Estimated by a model fitted to DFT

## bixbyite diindium trioxide, vacancy-Ni pair (V(In)–Ni(i))
estimated HSE06 results
association energy for (V(In)–Ni(i)) (q = +1) formed from V(In) (q = 0) + Ni(i) (q = +1) (positive means attraction): 2.64 eV

## quartz (silicon(IV) oxide) in P3_221, no. 154, Sn-Cr pair (Sn(Si)–Cr(i))
ML-predicted HSE06 results
association energy for (Sn(Si)–Cr(i)) (q = +1) formed from Sn(Si) (q = 0) + Cr(i) (q = +1) (positive means attraction): 0.51 eV

## gallium mononitride, Li-Si pair (Li(Ga)–Si(N))
ML-predicted HSE06 results
association energy for neutral defects (positive means attraction): 2.96 eV

## 3C-carborundum, Bi-In pair (Bi(Si)–In(C))
ML-estimated HSE06 results
remark: shallow levels aren't counted
E(2+/1+) - E_VBM: 0.53 eV

## aluminium nitride, vacancy-N pair (V(Al)–N(i))
ML-estimated HSE06 results
remark: shallow levels aren't counted
E(1+/0) - E_VBM: 1.67 eV

## HfO2 in Pca21, P on O's site next to interstitial H
ML-predicted HSE06 results
association energy for (P(O)–H(i)) (q = +2) formed from P(O) (q = +1) + H(i) (q = +1) (positive means attraction): 0.59 eV

## germanium, interstitial Cl (Cl(i)) diffusion, q = -1
surrogate r²SCAN results
migration barrier: 1.14 eV

## quartz-type germanium(IV) oxide, B-Be pair (B(Ge)–Be(Ge))
ML-estimated HSE06 results
association energy for (B(Ge)–Be(Ge)) (q = 0) formed from B(Ge) (q = 0) + Be(Ge) (q = 0) (positive means attraction): 1.3 eV

## c-boron nitride, C-La pair (C(B)–La(B))
surrogate HSE06 results
remark: shallow levels aren't counted
E(1+/1-) - E_VBM: 4.8 eV

## β-Si3N4 in P63/m, Na on Si's site next to Zn on Si's site
surrogate HSE06 results
remark: shallow levels aren't counted
E(4-/5-) - E_VBM: 3.57 eV

## baddeleyite (zirconium(IV) oxide), Be-Ni pair (Be(i)–Ni(i))
ML-HSE06 results
association energy for (Be(i)–Ni(i)) (q = +2) formed from Be(i) (q = +2) + Ni(i) (q = 0) (positive means attraction): 0.36 eV

## hexagonal lanthanum sesquioxide, Lu-H pair (Lu(La)–H(i))
ML-predicted HSE06 results
association energy for Fermi energy at mid-gap (positive means attraction): 0.25 eV